* cubic ZnAl₂O₄(110) covered by orthorhombic FeP₂(101): ML-r2SCAN+rVV10 with HSE06 band edges ΔEv (FeP₂ relative to ZnAl₂O₄) 2.69 eV
* P6322 BaAl2O4(0001) on F-43m ZnSe(110): ML-r2SCAN+rVV10 with HSE06 band edges ΔEv (BaAl₂O₄ relative to ZnSe) -2.13 eV
* tetragonal SnO₂(100) covered by cubic K₂SnCl₆(100), coincidence cell 3: ML-r2SCAN+rVV10 with HSE06 band edges ΔEv (K₂SnCl₆ relative to SnO₂) 1.17 eV
* cubic CuI(110) covered by rhombohedral CuGaO₂(011̄2): ML-r2SCAN+rVV10 with HSE06 band edges ΔEv (CuGaO₂ relative to CuI) -0.80 eV
* monoclinic HfO₂(101̄) covered by tetragonal Ba₂OTe(001): ML-r2SCAN+rVV10 with HSE06 band edges ΔEv (Ba₂OTe relative to HfO₂) 2.33 eV
* cubic Mg₃NF₃(100) covered by tetragonal SrHBr(001): ML-r2SCAN+rVV10 with HSE06 band edges ΔEv (SrHBr relative to Mg₃NF₃) -1.31 eV
* trigonal Nd₂O₂Se(0001) covered by orthorhombic Ag₂SeO₄(001): ML-r2SCAN+rVV10 with HSE06 band edges (remark: 4f levels left out) ΔEv (Ag₂SeO₄ relative to Nd₂O₂Se) -1.44 eV
* I4/mmm Ba4As2O(101) on R-3m RbErS2(10-14): ML-r2SCAN+rVV10 with HSE06 band edges (remark: 4f levels left out) ΔEv (Ba₄As₂O relative to RbErS₂) 1.86 eV
* tetragonal La₂O₂Te(102) covered by cubic NaF(100): ML-r2SCAN+rVV10 with HSE06 band edges ΔEv (NaF relative to La₂O₂Te) -5.60 eV
* rhombohedral Ba₃Nb₂O₈(011̄2) covered by yellow TlI(001), coincidence cell 2: ML-r2SCAN+rVV10 with HSE06 band edges ΔEv (TlI relative to Ba₃Nb₂O₈) 2.00 eV
* I41/amd YPO4(110) on Pnma GeSe(100), fit 2: ML-r2SCAN+rVV10 with HSE06 band edges ΔEv (YPO₄ relative to GeSe) -4.07 eV
* C2/m Zn2V2O7(021) on P312 SrGeTeO6(0001): ML-r2SCAN+rVV10 with HSE06 band edges ΔEv (Zn₂V₂O₇ relative to SrGeTeO₆) -1.85 eV
* R-3m Bi2Te2S(0001) on Cmcm InI(010): ML-r2SCAN+rVV10 with HSE06 band edges ΔEv (Bi₂Te₂S relative to InI) -0.70 eV
* tetragonal Ba₂CaWO₆(001) covered by tetragonal InGaSb₂(001) [zincblende (100)]: ML-r2SCAN+rVV10 with HSE06 band edges ΔEv (InGaSb₂ relative to Ba₂CaWO₆) 3.61 eV
* tetragonal Zr₃GeO₈(001) covered by orthorhombic CsS(011): ML-r2SCAN+rVV10 with HSE06 band edges ΔEv (CsS relative to Zr₃GeO₈) 3.78 eV
* trigonal SiO₂(011̄1) covered by sillenite-type Bi₁₂GeO₂₀(100), coincidence cell 2: ML-r2SCAN+rVV10 with HSE06 band edges ΔEv (Bi₁₂GeO₂₀ relative to SiO₂) 1.75 eV
* α-BaCu₂Se₂(001) covered by cubic ZnS(110): ML-r2SCAN+rVV10 with HSE06 band edges ΔEv (ZnS relative to BaCu₂Se₂) -1.42 eV
* F-43m AlP(111)A on C2/c Bi2Te3O10(100): ML-r2SCAN+rVV10 with HSE06 band edges ΔEv (AlP relative to Bi₂Te₃O₁₀) 1.55 eV
* monoclinic Nb₂O₅(100) covered by rhombohedral Bi₂Te₂Se(0001): ML-r2SCAN+rVV10 with HSE06 band edges ΔEv (Bi₂Te₂Se relative to Nb₂O₅) 3.15 eV
* hexagonal AlN(0001)A covered by cubic PrN(100): ML-r2SCAN+rVV10 with HSE06 band edges (remark: 4f levels left out) ΔEv (PrN relative to AlN) 1.64 eV
* C2/m MnPS3(001) on Fd-3m C(100): ML-r2SCAN+rVV10 with HSE06 band edges ΔEv (MnPS₃ relative to C) -0.27 eV
* orthorhombic Au₂O₃(010) covered by monoclinic ZnV₂O₆(001): ML-r2SCAN+rVV10 with HSE06 band edges ΔEv (ZnV₂O₆ relative to Au₂O₃) -0.81 eV
* Pnma CaTiO3(010) on R-3m Ge4As2Te7(0001): ML-r2SCAN+rVV10 with HSE06 band edges ΔEv (CaTiO₃ relative to Ge₄As₂Te₇) -2.41 eV
* hexagonal BN(0001) covered by cubic GaAs(110): ML-r2SCAN+rVV10 with HSE06 band edges ΔEv (GaAs relative to BN) 1.56 eV
* F-43m ZnS(110) on Cmce Ba5Sb4(100): ML-r2SCAN+rVV10 with HSE06 band edges ΔEv (ZnS relative to Ba₅Sb₄) -1.72 eV
* Fm-3m LiCl(100) on F-43m GeC(110): ML-r2SCAN+rVV10 with HSE06 band edges ΔEv (LiCl relative to GeC) -2.76 eV
* rhombohedral Al₂O₃(0001) covered by monoclinic BiVO₄(010): ML-r2SCAN+rVV10 with HSE06 band edges ΔEv (BiVO₄ relative to Al₂O₃) 0.03 eV
* rhombohedral RbHoO₂(101̄1) covered by cubic ZnS(110), coincidence cell 3: ML-r2SCAN+rVV10 with HSE06 band edges (remark: 4f levels left out) ΔEv (ZnS relative to RbHoO₂) 0.40 eV
* cubic Ge(110) covered by SiC(111)B [F4̄3m], coincidence cell 4: ML-r2SCAN+rVV10 with HSE06 band edges ΔEv (SiC relative to Ge) -1.67 eV
* cubic RuSi(110) covered by cubic FeSi(110): ML-r2SCAN+rVV10 with HSE06 band edges ΔEv (FeSi relative to RuSi) -0.47 eV
* cubic Ge(100) covered by cubic AgBr(110), coincidence cell 3: ML-r2SCAN+rVV10 with HSE06 band edges ΔEv (AgBr relative to Ge) -1.41 eV
* tetragonal CuGaSe₂(101) covered by cubic pyrochlore Ca₂Ta₂O₇(110), coincidence cell 2: ML-r2SCAN+rVV10 with HSE06 band edges ΔEv (Ca₂Ta₂O₇ relative to CuGaSe₂) -1.46 eV